Surrogate-model predictions

rutile titanium(IV) oxide in No. 136, Mg_{Ti}-Crᵢ complex by estimated DFT-HSE06 -> complex binding energy (neutral defects, isolated defects minus complex) 5.1 eV
InGaZnO₄ (indium gallium zinc oxide) in No. 10, In_{O}-Zn_{Ga} complex, alloy with ordered site occupancy by estimated DFT-HSE06 -> complex binding energy (In_{O}[+5] + Zn_{Ga}[-1] ⇌ (In_{O}–Zn_{Ga})[+4], isolated defects minus complex) 3.34 eV
wurtzite zinc monoxide in No. 186, C_{O}-Cᵢ complex by ML-predicted DFT-HSE06 -> complex binding energy (C_{O}[+1] + Cᵢ[+2] ⇌ (C_{O}–Cᵢ)[+3], isolated defects minus complex) 1.86 eV
diamond-cubic germanium in No. 227, Y_{Ge}-Feᵢ complex by estimated DFT-HSE06 -> complex binding energy (Y_{Ge}[-1] + Feᵢ[+1] ⇌ (Y_{Ge}–Feᵢ)[0], isolated defects minus complex) 0.59 eV
alpha-SnO in P4/nmm, Ge on Sn's site next to interstitial Cu by estimated DFT-HSE06 -> complex binding energy (Ge_{Sn}[0] + Cuᵢ[+1] ⇌ (Ge_{Sn}–Cuᵢ)[+1], isolated defects minus complex) 0.13 eV
beta-gallium sesquioxide in No. 12, In_{Ga}-Mo_{Ga} complex by ML-estimated DFT-HSE06 -> complex binding energy (neutral defects, isolated defects minus complex) 0 eV
HfO2 in Pca21, vacancy of Hf next to interstitial Co by surrogate DFT-HSE06 -> complex binding energy (Fermi level at the host's own trapped hole's level, isolated defects minus complex) 1.73 eV
h-boron nitride, Al_{B}-F_{N} complex by estimated DFT-HSE06 -> complex binding energy (Al_{B}[-2] + F_{N}[0] ⇌ (Al_{B}–F_{N})[-2], isolated defects minus complex) 3.04 eV
α-Al2O3 in R-3c, Be on Al's site next to Zr on Al's site by ML-DFT-HSE06 -> complex binding energy (Be_{Al}[+1] + Zr_{Al}[+1] ⇌ (Be_{Al}–Zr_{Al})[+2], isolated defects minus complex) 0.06 eV
A-lanthanum sesquioxide, Ba_{La}-Niᵢ complex by ML-DFT-HSE06 -> complex binding energy (Ba_{La}[-1] + Niᵢ[-1] ⇌ (Ba_{La}–Niᵢ)[-2], isolated defects minus complex) 0.11 eV
HfZrO₄ (hafnium zirconate) in No. 7, Li_{Zr}-Y_{Zr} complex, alloy with ordered site occupancy by estimated DFT-HSE06 -> complex binding energy (neutral defects, isolated defects minus complex) 1.13 eV
bixbyite yttrium sesquioxide, C_{Y}-Hᵢ complex by estimated DFT-HSE06 -> complex binding energy (C_{Y}[+2] + Hᵢ[+1] ⇌ (C_{Y}–Hᵢ)[+3], isolated defects minus complex) 0.59 eV
monoclinic zirconium(IV) oxide, Si_{O}-Y_{Zr} complex by estimated DFT-HSE06 -> complex binding energy (neutral defects, isolated defects minus complex) 2.94 eV
α-quartz germanium(IV) oxide, Al_{Ge}-Sc_{Ge} complex by estimated DFT-HSE06 -> complex binding energy (Al_{Ge}[0] + Sc_{Ge}[0] ⇌ (Al_{Ge}–Sc_{Ge})[0], isolated defects minus complex) 0.91 eV
diamond cubic Si in Fd-3m, As on Si's site next to Cl on Si's site by estimated DFT-HSE06 -> complex binding energy (As_{Si}[+1] + Cl_{Si}[0] ⇌ (As_{Si}–Cl_{Si})[+1], isolated defects minus complex) 1.15 eV
zinc-blende ZnSe in F-43m, Al on Zn's site next to Si on Zn's site by estimated DFT-HSE06 -> complex binding energy (Al_{Zn}[+1] + Si_{Zn}[0] ⇌ (Al_{Zn}–Si_{Zn})[+1], isolated defects minus complex) 0.23 eV
periclase (magnesium monoxide), Be_{Mg}-N_{O} complex by surrogate DFT-HSE06 -> complex binding energy (Be_{Mg}[0] + N_{O}[+1] ⇌ (Be_{Mg}–N_{O})[+1], isolated defects minus complex) 0.92 eV
ZB gallium monoarsenide, Sc_{Ga}-Ta_{Ga} complex by ML-predicted DFT-HSE06 -> complex binding energy (Sc_{Ga}[0] + Ta_{Ga}[0] ⇌ (Sc_{Ga}–Ta_{Ga})[0], isolated defects minus complex) 0.1 eV
beta-trisilicon tetranitride in No. 176, Sn_{Si}-Ta_{Si} complex by estimated DFT-HSE06 -> complex binding energy (neutral defects, isolated defects minus complex) 0.16 eV
alpha-quartz silicon(IV) oxide, P_{O}-Sn_{Si} complex by ML-estimated DFT-HSE06 -> complex binding energy (P_{O}[+3] + Sn_{Si}[0] ⇌ (P_{O}–Sn_{Si})[+3], isolated defects minus complex) 2.89 eV
4H-carborundum, Ge_{C}-Si_{C} complex by ML-estimated DFT-HSE06 -> complex binding energy (Ge_{C}[+1] + Si_{C}[+1] ⇌ (Ge_{C}–Si_{C})[+2], isolated defects minus complex) 0.75 eV
cubic boron monoarsenide in No. 216, F_{As}-Si_{As} complex by ML-DFT-HSE06 -> complex binding energy (F_{As}[+2] + Si_{As}[-1] ⇌ (F_{As}–Si_{As})[+1], isolated defects minus complex) 1.04 eV
gallium(III) antimonide-I, La_{Ga}-Te_{Sb} complex by ML-predicted DFT-HSE06 -> complex binding energy (Fermi level at the conduction band minimum, isolated defects minus complex) 0.22 eV
CuAu-I ordered InGaAs2 in P-4m2, Cd on Ga's site next to Sn on Ga's site, an ordered alloy by estimated DFT-HSE06 -> complex binding energy (Fermi level at the conduction band minimum, isolated defects minus complex) 0.24 eV
zincblende SiGe in No. 216, Au_{Ge}-B_{Ge} complex, alloy with ordered site occupancy by surrogate DFT-HSE06 -> complex binding energy (Au_{Ge}[+1] + B_{Ge}[-1] + h⁺ ⇌ (Au_{Ge}–B_{Ge})[+1], isolated defects minus complex) 0.29 eV
bixbyite diindium trioxide, Be_{In}-Naᵢ complex by ML-estimated DFT-HSE06 -> complex binding energy (neutral defects, isolated defects minus complex) 2.42 eV
wurtzite GaN in P63mc, Ag on Ga's site next to Si on Ga's site by ML-estimated DFT-HSE06 -> complex binding energy (Ag_{Ga}[-2] + Si_{Ga}[+1] ⇌ (Ag_{Ga}–Si_{Ga})[-1], isolated defects minus complex) 1.08 eV
antiferrodistortive strontium titanium trioxide, Ca_{Sr}-Ga_{Sr} complex by surrogate DFT-HSE06 -> complex binding energy (Fermi level at the conduction band minimum, isolated defects minus complex) -0.1 eV
zincblende aluminium arsenide in No. 216, B_{Al}-Clᵢ complex by estimated DFT-HSE06 -> complex binding energy (neutral defects, isolated defects minus complex) 0.55 eV
2H-tungsten(IV) selenide, Cᵢ-Hᵢ complex by ML-estimated DFT-HSE06 -> complex binding energy (Cᵢ[-1] + Hᵢ[0] ⇌ (Cᵢ–Hᵢ)[-1], isolated defects minus complex) 2.04 eV
C in Fd-3m, N on C's site next to interstitial F by ML-DFT-HSE06 -> complex binding energy (Fermi level at the conduction band minimum, isolated defects minus complex) 0.45 eV
2H-moly disulfide in No. 194, Ge_{Mo}-Ni_{Mo} complex by estimated DFT-HSE06 -> complex binding energy (Fermi level in the middle of the gap, isolated defects minus complex) 0.05 eV